Neural-network predictions for possibly hypothetical materials (not simulated directly)

Within ML-r²SCAN+rVV10, the (011) surface of KCaSnBPt6 (space group Pmm2) is found to have a work function of 3.62 eV.
tetragonal Pd2CrSe4 (space group P4122, tetragonal) was studied in ML-HSE06, where its estimated band gap equals 0.00 eV.
Within ML-r²SCAN, amorphous As33Sb10Se57 (remark: a learned potential made the glass) is found to have a static dielectric constant of 14.2.
A neutral vacancy on the C sublattice in cubic Ti3SbC (space group Pm-3m, cubic) (C-rich) was studied in ML-r²SCAN, where its formation energy equals 1.92 eV.
Within ML-r²SCAN with HSE06 band edges, ScPd3 on α-Ga2O3(0001) (remark: this method failed a lab check) is found to have an electron barrier of 0.35 eV.
a (111)-oriented tetragonal BaVAsWO6 surface (space group P4/nmm, tetragonal) was studied in ML-r²SCAN, where its ionization energy equals 3.87 eV.
the In0.625Al0.375As0.0625P0.9375/InGaAs (37.5% In) interface, coherently strained to (001)-oriented GaAs was studied in ML-HSE06 + SOC (remark: this method failed a lab check), where its hole barrier from the first layer into the second equals -0.70 eV.
Within ML-r²SCAN, melt-quenched amorphous GeO2-Y2O3-TiO2 (29 mol% Y2O3 and 5.2 mol% TiO2, balance GeO2) (remark: a learned potential made the glass) is found to have a formation energy of -2.87 eV/atom.